Surrogate-model predictions

With ML-predicted r2SCAN+rVV10, we obtain for the trigonal V6C5(0001)/cubic SrMg(111) interface a work of separation (WoS) of 2.5 J m⁻².

Calculations on the hexagonal YB2(10-11)/TiO2(110) [P42/mnm] interface with ML-predicted r2SCAN+rVV10 (remark: this method failed a lab check: work of separation) yield a work of separation (WoS) of 2.3 J m⁻².

Calculations on I4/mmm In(110) on P41212 Ti5Si4(100) with ML-predicted r2SCAN+rVV10 yield a work of separation (WoS) of 2.2 J m⁻².

Calculations on the cubic NdSe(100)/hexagonal PtSn(10-10) interface with ML-predicted r2SCAN+rVV10 yield a work of separation (WoS) of 1.5 J m⁻².

Calculations on the rhombohedral KLuS2(10-14)/cubic GaP(110) interface with ML-predicted r2SCAN+rVV10 yield a work of separation (WoS) of 0.6 J m⁻².

With ML-predicted r2SCAN+rVV10, we obtain for Re(0001) on W2C(111) (ζ-Fe2N structure) (remark: this method has passed no lab check, and failed one on pairs that react) an interfacial cleavage energy of 4.4 J m⁻².

Calculations on the cubic Mo(100)/hexagonal Hf5Al3N(10-10) interface with ML-predicted r2SCAN+rVV10 yield a work of separation (WoS) of 4.4 J m⁻².

Calculations on the tetragonal Sr4As2O(001)/tetragonal Ba2ZrO4(001) interface with ML-predicted r2SCAN+rVV10 yield a work of separation (WoS) of 0.7 J m⁻².

With ML-predicted r2SCAN+rVV10, we obtain for the cubic ZrIr3(100)/tetragonal TmOI(001) interface (remark: this method failed a lab check: work of separation) a work of separation (WoS) of 1.2 J m⁻².

Calculations on the cubic TiW(111) [bcc (111)]/rhombohedral TlBiS2(10-11) interface with ML-predicted r2SCAN+rVV10 (remark: this method failed a lab check: work of separation) yield a work of separation (WoS) of 2.1 J m⁻².

With ML-predicted r2SCAN+rVV10, we obtain for the cubic Co(100)/orthorhombic CrB(010) interface a work of separation (WoS) of 5.1 J m⁻².

Calculations on the Pb(111)–TiO2(110) (rutile type) interface with ML-predicted r2SCAN+rVV10 (remark: this method failed a lab check: a work of adhesion's change between two substrates) yield an interfacial cleavage energy of 0.7 J m⁻².

Calculations on the trigonal PdTe2(0001)/monoclinic GdTaO4(010) interface with ML-predicted r2SCAN+rVV10 (remark: this method failed a lab check: work of separation) yield a work of separation (WoS) of 0.3 J m⁻².

With ML-predicted r2SCAN+rVV10, we obtain for the cubic ScAl3(100)/rhombohedral RbNdSe2(10-11) interface (remark: this method failed a lab check: work of separation) a work of separation (WoS) of 0.7 J m⁻².

With ML-predicted r2SCAN+rVV10, we obtain for the Pb(111)–rhenium trioxide-structured ReO3(110) interface (remark: this method has passed no lab check, and failed one on pairs that react) an interfacial cleavage energy of 0.5 J m⁻².

Calculations on the hexagonal ZnO(11-20)/rhombohedral B6O(01-12) interface with ML-predicted r2SCAN+rVV10 yield a work of separation (WoS) of 3.2 J m⁻².

Calculations on the tetragonal LuVO4(110)/trigonal Mg4Nb2O9(0001) interface with ML-predicted r2SCAN+rVV10 yield a work of separation (WoS) of 0.9 J m⁻².

With ML-predicted r2SCAN+rVV10, we obtain for Mo(110) on MoSi2(001) (molybdenum disilicide structure) (remark: this method has passed no lab check, and failed one on pairs that react) an interfacial cleavage energy of 4.7 J m⁻².

Calculations on P42/mnm MoO2(101) on R-3m HgIn(01-12) with ML-predicted r2SCAN+rVV10 yield a work of separation (WoS) of 1.1 J m⁻².

Calculations on the cubic TiTc(111)/cubic LaRh2(110) interface with ML-predicted r2SCAN+rVV10 yield a work of separation (WoS) of 4.2 J m⁻².

With ML-predicted r2SCAN+rVV10, we obtain for the hexagonal TaB2(10-12)/orthorhombic AlGaN2(010) [wurtzite (10-10)] interface (remark: this method failed a lab check: work of separation) a work of separation (WoS) of 2.3 J m⁻².

With ML-predicted r2SCAN+rVV10, we obtain for R-3 ZnPtF6(01-12) on Fm-3m MnS(100) a work of separation (WoS) of 0.8 J m⁻².

Calculations on the hexagonal NdGa2(0001)/tetragonal RuO2(110) interface with ML-predicted r2SCAN+rVV10 yield a work of separation (WoS) of 4.4 J m⁻².

With ML-predicted r2SCAN+rVV10, we obtain for P212121 ZnO2H2(001) on R-3m B(01-12) a work of separation (WoS) of 2.5 J m⁻².

With ML-predicted r2SCAN+rVV10, we obtain for the cubic PbTe(110)/trigonal HfSe2(0001) interface a work of separation (WoS) of 0.4 J m⁻².

With ML-predicted r2SCAN+rVV10, we obtain for the cubic Cr(100)/cubic Ni3Si(110) interface a work of separation (WoS) of 4.4 J m⁻².

With ML-predicted r2SCAN+rVV10, we obtain for the Ca(111)–anti-CdI2-structured Nb2C(0001) interface (remark: this method has passed no lab check, and failed one on pairs that react) an interfacial cleavage energy of 2.3 J m⁻².

Calculations on P21/m Ir4Si5(001) on Fm-3m ThN(100) with ML-predicted r2SCAN+rVV10 yield a work of separation (WoS) of 2.7 J m⁻².

Calculations on the orthorhombic RuB2(110)/cubic Ca(110) interface with ML-predicted r2SCAN+rVV10 yield a work of separation (WoS) of 2.8 J m⁻².

With ML-predicted r2SCAN+rVV10, we obtain for the cubic Ag(110)/orthorhombic CaAg(111) interface a work of separation (WoS) of 1.7 J m⁻².

With ML-predicted r2SCAN+rVV10, we obtain for the hexagonal Pt2Ge(10-10)/hexagonal BaAgSb(0001) interface (remark: this method failed a lab check: work of separation) a work of separation (WoS) of 1.1 J m⁻².

With ML-predicted r2SCAN+rVV10, we obtain for the cubic CoSi2(111)/orthorhombic ZnSb(001) interface (remark: this method failed a lab check: work of separation) a work of separation (WoS) of 1.5 J m⁻².